These calculated values have been blurred a little, so none is exact

diamond cubic Si, Ge_Si substitution next to Pt substituting for Si | approximate HSE06 | pair binding energy (Ge_Si(0) + Pt_Si(-1) → Ge_Si–Pt_Si(-1)): 0.07 eV
4H-SiC in P63mc, B on C's site next to Be on Si's site | approximate HSE06 (remark: B_C–Be_Si can rearrange into a lower defect) | complex binding energy, B_C(-1) + Be_Si(-1) → B_C–Be_Si(-2): 0.16 eV